None of the values below was calculated or measured; each is a machine-learned estimate of what the named method would yield. Some random noise has been added.

Question: For the Pt-Na pair (Pt_i–Na_Ti) in antiferrodistortive strontium titanium oxide, what is the binding energy (positive if they attract) (between neutral defects) in estimated HSE06 hybrid DFT? Answer: 4.68 eV.
In this work, the complex binding energy for neutral defects (positive = bound) for a complex of Au at an interstitial site and a Sn substitutional on Y in cubic Y2O3 at the estimated HSE06 hybrid DFT level is 3.1 eV.
The value we adopt for the estimated HSE06 hybrid DFT pair binding energy (neutral defects, positive if bound) of Au on B's site next to Sb on As's site in cubic BAs (F-43m) is -0.2 eV.
For the binding energy Eb (neutral pair from neutral constituents, isolated defects minus complex) of a molybdenum vacancy complexed with lithium incorporated on the molybdenum sublattice (V_Mo–Li_Mo) in 2H-MoS2, estimated HSE06 hybrid DFT yields 0.56 eV.
Turning to the copper interstitial neighboring the lithium interstitial in molybdenite (MoS2) (P63/mmc), the estimated HSE06 hybrid DFT pair binding energy for neutral defects (isolated defects minus complex) amounts to 0.47 eV.
Checked the estimated HSE06 hybrid DFT binding energy (positive if they attract) (between neutral defects) for the complex formed by a substitutional silver impurity at the boron site and a substitutional fluorine impurity at the arsenic site in cubic BAs (F$\bar{4}$3m) and got about 3.1 eV.
Result for a vacancy–tin defect pair (VSi–SnSi) in quartz (silica) (#154), estimated HSE06 hybrid DFT level, binding energy (positive if they attract) (between neutral defects): 2.4 eV.
Within the estimated HSE06 hybrid DFT approximation, the binding energy of the complex (neutral defects, positive = bound) for a nearest-neighbor H_i–Bi_O pair in zircon-type HfO4Si takes the value 3.7 eV.
The estimated HSE06 hybrid DFT E_bind (positive if bound) for neutral defects for the tungsten–copper complex (W(Sc)–Cu(i)) in cubic scandium oxide is 0.06 eV.
Next is Cu(Zr)–Na(i) in zirconium(IV) silicate (I4_1/amd, no. 141), where estimated HSE06 hybrid DFT puts the Eb (> 0 is attractive) for neutral pair from neutral constituents at about 5.6 eV.
Evaluating the pair binding energy (positive = bound) for neutral defects for a nearest-neighbor Cd(Ge)–Ru(Ge) pair in rutile GeO2 with estimated HSE06 hybrid DFT gives about 1.41 eV.
The estimated HSE06 hybrid DFT result for the complex binding energy (neutral defects, positive means attraction) of the Fe_i-Zn_i complex in zircon-type ZrSiO4 is -0.5 eV.
Here the binding energy (positive if they attract) (between neutral defects) for the Fe interstitial paired with the vanadium interstitial in cubic scandium sesquioxide (Ia-3, cubic) is given by estimated HSE06 hybrid DFT as 0.10 eV.
With the estimated HSE06 hybrid DFT functional, the binding energy (positive if they attract) (between neutral defects) for the C$_\text{Sr}$–Se$_\text{O}$ pair in antiferrodistortive strontium titanate works out to 1.02 eV.
Note on an Ag interstitial defect neighboring a Bi-for-Zr substitution ($\mathrm{Ag_{i}}$–$\mathrm{Bi_{Zr}}$) in monoclinic zirconia: E$_b$ (energy cost of separating the pair) for neutral pair from neutral constituents with estimated HSE06 hybrid DFT is 1.42 eV.
The estimated HSE06 hybrid DFT data give the association energy for neutral pair from neutral constituents (positive if bound) for a vacancy of W next to interstitial C in 2H-WSe2 (P63/mmc) as 1.4 eV.
If you need the binding energy for neutral defects (energy cost of separating the pair) for Zn at an interstitial site paired with Si replacing O in antiferrodistortive strontium titanium trioxide, estimated HSE06 hybrid DFT gives 1.7 eV.
As for a N–Cd defect pair (NF–CdCa) in CaF2 (No. 225), the binding energy of the complex for neutral pair from neutral constituents (> 0 is attractive) with estimated HSE06 hybrid DFT comes out at about 0.5 eV.
